P2/c InNbO4(010) on Pa-3 MgTe2(100) by ML-r²SCAN+rVV10 with HSE06 band edges -> valence offset (film less substrate) -3.00 eV
Fm-3m BaF2 (110)/Fd-3m MgAl2O4 (110) stack by ML-r²SCAN+rVV10 with HSE06 band edges -> valence offset (film less substrate) -2.08 eV
Immm Rb2PtS2 (013)/R-3m SrCN2 (01-12) stack, coincidence cell 2 by ML-r²SCAN+rVV10 with HSE06 band edges -> valence offset (film less substrate) 1.03 eV
Fm-3m LiF(100) on Pnma Sr2Ge(100) by ML-r²SCAN+rVV10 with HSE06 band edges -> valence offset (film less substrate) -7.25 eV